{"compound": "MnSrSbH", "space_group": "P4/nmm, #129", "method": "ML-DFT-r2SCAN", "zone-center wavenumber ν_LO of the highest longitudinal mode [cm-1]": 954}
{"compound": "ordered NiSb0.5As1.5", "space_group": "Pm, #6", "method": "ML-DFT-r2SCAN", "intensity reflection coefficient at 633 nm [%]": 58.8}